Output of a DFT surrogate for materials that may not exist (not simulated directly):

compound, space group, case, functional, remark, result
Cu(100)–single-layer ZrSe₃ interface, -, -, ML-r2SCAN+rVV10 with HSE06 band edges, this method failed a lab check, electron Schottky barrier 0.3 eV
La₄Pt₁₀In₂₁, "C2/m, monoclinic", (401̄) facet, ML-r2SCAN, -, specific surface energy 1.0 J/m^2
Ag₂CdSiS₄, "I4̄2m, tetragonal", "Sᵢ migration, path: the easiest", ML-HSE06 on a learned potential's paths, -, E_mig 0.5 eV
Sr₂Ca₆Zn₃In₉Cu₄, "P4mm, tetragonal", -, ML-r2SCAN, -, predicted band gap 0.0 eV